| Crystal | Space group | Case | Functional | Remark | Result |
|---|---|---|---|---|---|
| orthorhombic rubidium strontium chloride Rb2SrCl4 | Cmcm | - | ML-r2SCAN+rVV10 | - | electron effective mass 0.5 electron masses |
| interface of Ge with In0.375Al0.625P0.75Sb0.25, pseudomorphic on Si0.25Ge0.75(001) | - | - | ML-HSE06 + spin-orbit coupling | this method failed a lab check | hole barrier from the first layer into the second 0.6 eV |
| hexagonal MoSi2 (moly disilicide) | P6_222 | Si vacancy (Va_Si) diffusion, path: the easiest | ML-r2SCAN on a learned potential's paths | - | migration barrier 0.4 eV |
| monoclinic C6H8Br2Cl4P4Pd | C2/c | - | ML-r2SCAN+rVV10 | - | hole mass 7 m_e |
| monoclinic In2Te3Se2 | Cm | I-on-Te substitution (I_Te) | ML-hybrid DFT (HSE06) | further charges may be stable | transition level above valence band (+1/0) 1.3 eV |
| monoclinic copper nickel tin oxide Cu2NiSnO5 | C2/m | - | ML-r2SCAN+U and HSE06 | - | electronic permittivity 4.4 |
| trigonal Sb2TeO6F2 | P-3 | - | ML-hybrid DFT (HSE06) | - | electronic permittivity 3.5 |
| P6_3/mmc Zr(0001) covered by I4_1/amd YSi2(101) | - | - | ML-r2SCAN+rVV10 | this method failed a lab check | work of separation 3.2 J/m² |
| orthorhombic InPO4 (indium orthophosphate) | Cmcm | interstitial F atom (F_i), under the most favorable growth conditions for the defect | ML-r2SCAN with HSE06 band edges | further charges may be stable | formation energy with Fermi level in mid gap 2.2 eV |
| monoclinic silver zinc scandium sulfide Ag2ZnSc2S5 | Cm | vacant Sc site (Va_Sc), under the most favorable growth conditions for the defect | ML-r2SCAN with HSE06 band edges | further charges may be stable | formation energy with Fermi level in mid gap 0.6 eV |
| rhombohedral intermetallic Mn4Au2AgZn | R-3m | - | ML-DFT (r2SCAN) | - | shear modulus 35 GPa |
| triclinic intermetallic Cu13Hg2 | P-1 | (01-1)-oriented surface | ML-DFT (r2SCAN) | - | adsorption energy of F by r2SCAN -0.5 eV |
| monoclinic sodium cobalt bromide NaCo2Br5 | P2_1/m | - | ML-r2SCAN+rVV10 | - | electron effective mass 29 electron masses |
| monolayer Bi2Se3 on Pd(100) | - | - | ML-r2SCAN+rVV10 with HSE06 band edges | this method failed a lab check | electron barrier -0.5 eV |
| orthorhombic manganese iron germanide MnFe6Ge6 | Immm | (105)-oriented surface | ML-DFT (r2SCAN) | - | surface energy 1.4 J/m² |
| monoclinic NiCr2O4 (nickel(II) chromite) | C2/m | (100)-oriented surface, from the bulk band edges | ML-DFT (r2SCAN) | - | ionization energy 5.0 eV |
| hexagonal Ca19P2N10Te | P6_3/mmc | (10-10)-oriented surface | ML-DFT (r2SCAN) | - | surface energy 0.9 J/m² |
| Pmmn RuB2(110) on F-43m AlSb(111)B, coincidence cell 3 | - | - | ML-r2SCAN+rVV10 with HSE06 band edges | this method failed a lab check | electron barrier 1.0 eV |
| orthorhombic rubidium gadolinium titanium oxide RbGdTi2O6 | Pmn2_1 | (210)-oriented surface | ML-DFT (r2SCAN) | - | ionization energy 5.8 eV |
| BaLaInO4 | Pca21 | N on O's site | ML-DD-RSH-CAM | further charges may be stable | transition level above valence band (0/-1) 2.7 eV |
| Pcca BiGaO3(001)/P6_3/mmc WS2(0001) | - | - | ML-r2SCAN+rVV10 with HSE06 band edges | - | valence offset (film less substrate) -1.7 eV |
| monolayer ZrSe2 on RuAl(110) | - | - | ML-r2SCAN+rVV10 with HSE06 band edges | this method failed a lab check | electron barrier 0.4 eV |
| BaFe2Sb2B4 | P-4 | - | ML-DFT (r2SCAN) | - | estimated band gap 0.0 eV |
| monoclinic intermetallic Mg3In2Sn3 | C2 | - | ML-DFT (r2SCAN) | - | formation energy 0.0 eV per atom |